Machine-learning estimates, not calculations

{"compound": "4H-SiC", "system": "fluorine interstitial complexed with a boron substitutional on silicon", "method": "ML-predicted HSE06", "remark": "shallow levels aren't counted", "ε(0/2-) − E_v [eV]": 2.16}